Calculated results with some random noise added

| crystal | system | functional | remark | result |
|---|---|---|---|---|
| 2H-AlN | complex of a vacancy left by a missing N atom and a vacancy left by a missing Al atom at nearest-neighbour separation | approximate HSE06 | v_Al can rearrange into a lower defect | fixed-charge binding energy for v_Al(-2) + v_N(+1) → v_Al–v_N(-1) 2.85 eV |
| monoclinic HfO2 | Lu in place of one Hf atom next to a Mg atom occupying a Hf site | approximate HSE06 | the host may rearrange around Lu_Hf–Mg_Hf(+2); the host may rearrange around Mg_Hf(+1) | energy released by the reaction Lu_Hf(+1) + Mg_Hf(+1) → Lu_Hf–Mg_Hf(+2) 0.53 eV |